| formula | symmetry | functional | density [g/cm³] |
|---|---|---|---|
| C6H14Hf4O6 | P21/c | ML-r2SCAN+rVV10 | 4.92 |
| As2TeSe6 | C2/m | ML-r²SCAN | 5.49 |
| Ti2MgYSi2 | P-3m1 | ML-r²SCAN | 3.94 |
| Ni3Si2S2 | R-3m | ML-r²SCAN | 5.10 |